formula; symmetry; system; functional; result
Y₃ScO₆; Ia-3, #206; temperature: 300; ML-r2SCAN; mean lattice thermal conductivity with one isotope of each element at 300 K by the Boltzmann equation in r2SCAN 8.9 W/(m K)
NaLi₂YP₂; P-3m1, #164; 300 K; ML-r2SCAN; isotopically pure lattice thermal conductivity 3.9 W/(m K)